Surrogate-model predictions

crystal  functional  remark  work of separation per unit area [J m⁻²]
P-6m2 MoP(10-10) on P42/mnm MgTa2O6(100)  ML-r²SCAN+rVV10  this method failed a lab check: work of separation  0.58
Bi (011̄2) on a BaSiF₆ (112̄0) substrate  ML-r²SCAN+rVV10  this method failed a lab check: work of separation  0.21